| formula | space group | theory | transverse sound speed [km/s] |
|---|---|---|---|
| La₆PTl₅ | C2/m | ML-r2SCAN+rVV10 | 1.56 |
| MoNi2V2 | Pnma | ML-r2SCAN | 3.23 |
| Sr₃BaO₄ | Cmmm | ML-r2SCAN | 3.15 |
| magnesium peroxide (MgO₂) | C2/m | ML-r2SCAN | 4.79 |
| In₂ZnSn | P4/mmm | ML-r2SCAN | 0.964 |
| Ba(VN)2(AsN4)2 | P21/c | ML-r2SCAN+U | 2.56 |
| Sc₂TiNbCo₄ | P4/mmm | ML-r2SCAN | 3.45 |
| La3Ni7Ge | Pn-3m | ML-r2SCAN | 1.82 |
| Zr₂Mg₂W₄B | I4/mmm | ML-r2SCAN | 2.57 |
| MgNaIrF₆ | P3̄1c | ML-r2SCAN | 2.22 |
| RbEuF₃ | Pnma | ML-r2SCAN+rVV10 | 1.79 |
| Os₅Cr₄Zn | P4/mmm | ML-r2SCAN | 2.92 |
| Hf₂AlO | P6₃/mmc | ML-r2SCAN | 3.00 |
| sodium tricyanomethanide (NaC₄N₃) | R3m | ML-r2SCAN+rVV10 | 1.80 |
| PbTiO2 | Pca21 | ML-r2SCAN+U | 1.97 |
| Hf₅O₂S₅ | C2/m | ML-r2SCAN | 2.70 |